A machine-learned model estimated all of the following values to approximate the stated functional; they are not calculations or measurements. Some random noise has been added.

For In on the Si sublattice at the interface of Au2Ga on Si(110) (remark: an idealized interface), surrogate r2SCAN gives the segregation energy (minimum dopant energy over interface sites minus its energy within the semiconductor) as about -1.4 eV.
When N on a host lattice site at the buried interface of Er3Si5 (AlB2 type with ordered vacancies)-covered Si(110) (remark: an idealized interface) is treated with surrogate r2SCAN, the dopant segregation energy is -3.5 eV.
Estimated dopant segregation energy (best interface site relative to the semiconductor interior, negative if the interface is preferred) for a single Mo interstitial at the boundary between Si(111) and a film of Y3Ge5 (remark: an idealized interface) (surrogate r2SCAN): -0.42 eV.
For B on the Si sublattice at the boundary between Si(001) and a film of amorphous Al0.6Nd0.4O1.5 (remark: an idealized interface; a learned potential made the glass), we find the surrogate r2SCAN best-site segregation energy to be about -0.5 eV.
According to surrogate r2SCAN, the interfacial segregation energy for interstitial Mn at the buried interface of Rh (fcc)-covered Si(001) (remark: an idealized interface) equals -1.8 eV.
In this work, the interface segregation energy (referenced to the dopant inside the semiconductor, negative if the best interface site attracts it) for an interface between Pd5B2 (relaxed from COD 1525620) and Si(111) containing an interstitial Na atom (remark: an idealized interface) at the surrogate r2SCAN level is -2.7 eV.
